ML-r2SCAN on a learned potential's paths gives Si migration by the interstitial mechanism in CaAgSi3 (I4mm) (path: the easiest) a migration energy of 0.2 eV.

ML-DFT (r2SCAN) predicts that Lu₂LaNaRb₄F₁₄ (I4/m) has an electronic contribution to the dielectric constant of 2.1.

ML-r2SCAN+rVV10 with HSE06 band edges gives NiAl(110) on PbWO4(001) (scheelite structure) a φBn of 1.3 eV.

ML-hybrid DFT (HSE06) predicts that MnCuS₃ (R-3) has a predicted energy band gap of 0.0 eV.